Learned estimates of DFT results for real and hypothetical materials

Crystal	Symmetry	Case	Method	Remark	Result
amorphous Ti67Nb33 oxide	-	-	ML-r²SCAN	a learned potential made the glass	static dielectric constant 29.6
1L Sb2Te3 in contact with AuIn2 (111)	-	-	ML-r2SCAN+rVV10	-	unrelaxed work of separation 0.51 J/m²
Hg2MgTe3	Imm2, no. 44	(100) surface plane	ML-r²SCAN	-	ionization potential 5.52 eV
monoclinic Zn3Mo2O9 (10-2) deposited on tetragonal CuInS2 (101)	-	-	ML-r2SCAN+rVV10	this method failed a lab check	work of separation 0.70 J/m²
EuLaO7Si2	C2, no. 5	-	ML-r²SCAN	-	estimated band gap 0.50 eV
CsKSb	R-3m, no. 166	-	ML-HSE06	-	estimated band gap 0.77 eV
Fe2Mn4O11	P-1	-	ML-r2SCAN+U	-	formation energy -1.77 eV/atom
Br3I4Nb3Se	P3m1, no. 156	-	ML-r2SCAN+rVV10	-	estimated band gap 0.85 eV